To the reader: each result here is what a machine-learned model estimates the named functional would give, not a calculation or measurement. Some random noise has been added.

For the segregation energy (best interface site versus semiconductor bulk, negative values favour pile-up) of one Zn atom in an interstitial position placed at the ScRu-on-Si(100) interface (remark: an idealized interface), surrogate r2SCAN yields -2.4 eV.
Estimated segregation energy per atom (most stable interface position minus a position inside the semiconductor) for an extra Na atom between lattice sites at the RhO2/Ge(111) interface (remark: an idealized interface) (surrogate r2SCAN): -2.0 eV.
Note on Ta at an interstitial site in the interfacial region of Cu/Si(100) (remark: an idealized interface): segregation energy with surrogate r2SCAN is -1.58 eV.
The surrogate r2SCAN value of the solute segregation energy (energy with the dopant at its preferred interface site less that with it in the semiconductor) for the vanadium interstitial at the W (bcc)/Si(110) interface (remark: an idealized interface) is -1.38 eV.
Estimated interfacial dopant segregation energy for WGe2 (MoSi2 type) on Si(111) with an interstitial Au atom at the interface (remark: an idealized interface) (surrogate r2SCAN): about -2.0 eV.
Estimated dopant segregation energy (positive if the dopant prefers the semiconductor interior to every interface site) for an interstitial Pt atom at the interface of Zr0.8Sc0.2O1.9 on Ge(100) (remark: an idealized interface; a learned potential made the glass) (surrogate r2SCAN): -0.66 eV.
Q: What is the surrogate r2SCAN segregation energy (energy change on moving the dopant from inside the semiconductor to its most stable interface site) for a single W interstitial at the Ge(100) face beneath a layer of YB2 (remark: an idealized interface)? A: -2.6 eV.
